Neural-network predictions for known or invented materials (not first-principles results):

When B4 C3 Mn1 Ta2 W2 [#187] is calculated with ML-DFT (PBEsol), the bulk elastic modulus is 334 GPa.